Approximate values: calculated results with some random noise added.

Within the approximate HSE06 approximation, the pair binding energy (isolated defects minus complex) for As_Si^{+} + P_C^{+} + 2 e⁻ ⇌ (As_Si-P_C)^{0} for substitutional P on the C site adjacent to substitutional As on the Si site (P_C–As_Si) in 4H-silicon carbide (remark: As_Si–P_C(0) can rearrange into a lower defect) takes the value 1.0 eV.
Question: For a vacancy of O next to interstitial H in monoclinic ZrO2 (P21/c), what is the pair binding energy (isolated defects minus complex) for Va_O^{2+} + H_i^{+} ⇌ (Va_O-H_i)^{3+} in approximate HSE06? Answer: -0.4 eV.
With the approximate r²SCAN functional, the pair binding energy (isolated defects minus complex) for P_C^{+} + C_i^{+} ⇌ (P_C-C_i)^{2+} for interstitial C adjacent to substitutional P (C_i–P_C) in carbon (C) (#227) works out to 0.14 eV.
The table lists the approximate HSE06 pair binding energy (isolated defects minus complex) for Va_Cd^{0} + Va_Cd^{0} ⇌ (Va_Cd-Va_Cd)^{0} for a vacancy of Cd next to a vacancy of Cd in zinc-blende CdTe (F-43m) (remark: v_Cd–v_Cd(0) can rearrange into a lower defect; the host may rearrange around v_Cd–v_Cd(0); v_Cd–v_Cd can rearrange into a lower defect) as 1.48 eV.
We consider substitutional Se adjacent to substitutional Sb (Se_Si–Sb_Si) in c-silicon, for which the approximate HSE06 pair binding energy (isolated defects minus complex) for EF = Ev + Eg/2 is about 0.61 eV.
For reference, the approximate PBE0 pair binding energy (isolated defects minus complex) for F_O^{+} + Va_O^{2+} ⇌ (F_O-Va_O)^{3+} for F on O's site next to a vacancy of O in rutile SnO2 (P42/mnm) is -0.63 eV.
Evaluating the pair binding energy (isolated defects minus complex) for EF = Ev + Eg/2 for In on Hf's site next to S on O's site in monoclinic HfO2 (P21/c) (remark: a level of In_Hf–S_O may be missing) with approximate HSE06 gives about 0.7 eV.
Estimated pair binding energy (isolated defects minus complex) for EF = Ev + Eg/2 for B on C's site next to P on C's site in C (Fd-3m) (approximate HSE06): 0.53 eV.
For a vacant O site adjacent to substitutional N on the O site (Va_O–N_O) in rutile germanium dioxide, the pair binding energy (isolated defects minus complex) for N_O^{0} + Va_O^{2+} ⇌ (N_O-Va_O)^{2+} at the approximate HSE06 level of theory is 0.34 eV.
For substitutional Ti on the Mo site adjacent to substitutional N on the S site (Ti_Mo–N_S) in molybdenite (molybdenum disulfide) (#194), the approximate HSE06 pair binding energy (isolated defects minus complex) for N_S^{-} + Ti_Mo^{-} ⇌ (N_S-Ti_Mo)^{2-} is -0.52 eV.
Checked the approximate PBE0 pair binding energy (isolated defects minus complex) for Hf_Al^{-} + Si_Al^{0} ⇌ (Hf_Al-Si_Al)^{-} for substitutional Si on the Al site adjacent to substitutional Hf on the Al site (Si_Al–Hf_Al) in theta-alumina and got 1.73 eV.
Approximate HSE06 predicts the pair binding energy (isolated defects minus complex) for Sn_In^{+} + F_i^{+} ⇌ (Sn_In-F_i)^{2+} for an interstitial F atom adjacent to substitutional Sn on the In site (F_i–Sn_In) in IGZO (InGaZnO4) (#10, an ordered alloy) (remark: Sn_In–F_i(+2) can rearrange into a lower defect; Sn_In–F_i can rearrange into a lower defect; F_i(+1) can rearrange into a lower defect; F_i can rearrange into a lower defect) to be about -0.7 eV.
Within approximate HSE06, the pair binding energy (isolated defects minus complex) for Ga_In^{0} + Si_In^{+} ⇌ (Ga_In-Si_In)^{+} for substitutional Si on the In site adjacent to substitutional Ga on the In site (Si_In–Ga_In) in cubic indium oxide comes to about -0.02 eV.
For the pair binding energy (isolated defects minus complex) for Ga_Hf^{+} + Y_Hf^{0} ⇌ (Ga_Hf-Y_Hf)^{+} for substitutional Y on the Hf site adjacent to substitutional Ga on the Hf site (Y_Hf–Ga_Hf) in HZO (HfZrO4) (#7, an ordered alloy) (remark: the host may rearrange around Ga_Hf–Y_Hf(+1); the host may rearrange around Ga_Hf(+1)), the approximate PBE0 value is about 0.88 eV.
The pair binding energy (isolated defects minus complex) for Hf_Al^{+} + Va_O^{2+} ⇌ (Hf_Al-Va_O)^{3+} that approximate r²SCAN assigns to a vacant O site adjacent to substitutional Hf on the Al site (Va_O–Hf_Al) in theta-alumina (#12) (remark: Hf_Al–v_O(+3) has rearranged away from the named sites) is -1.0 eV.
Note on substitutional Fe on the Ga site adjacent to substitutional Ca on the Ga site (Fe_Ga–Ca_Ga) in monoclinic gallium oxide: pair binding energy (isolated defects minus complex) for Ca_Ga^{0} + Fe_Ga^{+} ⇌ (Ca_Ga-Fe_Ga)^{+} with approximate HSE06 is about 0.56 eV.
Turning to substitutional In on the Zn site adjacent to substitutional In on the Zn site (In_Zn–In_Zn) in B4 zinc oxide, the approximate HSE06 pair binding energy (isolated defects minus complex) for p-type limit, EF = Ev amounts to -0.60 eV.
